# Output of a DFT surrogate for real and hypothetical materials

N₁₄O₈Si₁₅ (Cc, monoclinic)
functional: ML-r²SCAN
r2SCAN electronic dielectric constant: 3.29

titanium chromium molybdenum carbide (Ti₅Cr₃Mo₁₀C₁₂) (Pmmm, orthorhombic), (001) facet
functional: ML-r²SCAN
surface energy per unit area: 1.85 J m-2